# Learned estimates of DFT results for known or invented materials (not first-principles results)

| Formula | Symmetry | Theory | low-frequency dielectric constant |
|---|---|---|---|
| Sc2VO4(AsO4) | I-4m2 | ML-DFT-r2SCAN | 14.9 |